Estimates for ideal, clean interfaces

crystal, method, interface separation energy [J/m2]
bcc W(100)/Pt₂Si(100) junction, ML-estimated r2SCAN+rVV10, 4.39